Output of a DFT surrogate for possibly hypothetical materials:

Task: estimate the ML-r2SCAN meta-GGA result for the strontium palladium gold arsenide SrPdAuAs2 (P4/nmm).
Answer: bulk modulus B0 89 GPa